Machine-learning estimates, not calculations

ML-r2SCAN+rVV10 gives WC (10-10) (P-6m2) on Cu2CdSnTe4 (103) (I-42m) (remark: this method failed a lab check: work of separation) a work of separation of 1.23 J/m². ML-r2SCAN+rVV10 predicts that Ir3Ge7 (100) (Im-3m) on InTe (100) (Fm-3m) has a work of separation of 1.13 J/m². ML-r2SCAN+rVV10 predicts that PdHg (110) (P4/mmm) on Al (100) (Fm-3m) has a work of separation of 2.35 J/m². ML-r2SCAN+rVV10 gives K2Te (111) (Fm-3m) on Mg4Nb2O9 (0001) (P-3c1) a work of separation of 0.79 J/m².